Task: estimate the ML-r2SCAN with HSE06 band edges result for Na on Ga's site in NaGaTe2 (C2221) (in the growth that favours it most) (remark: further charges may be stable).
Answer: defect formation energy E^f for a mid-gap Fermi level 1.26 eV

Q: What does ML-r2SCAN+rVV10 with HSE06 band edges give for Rb vacancy in RbNaCdSe2 (P3m1) (in the growth that favours it most) (remark: further charges may be stable)?
A: The defect formation energy E^f for a mid-gap Fermi level is 0.66 eV.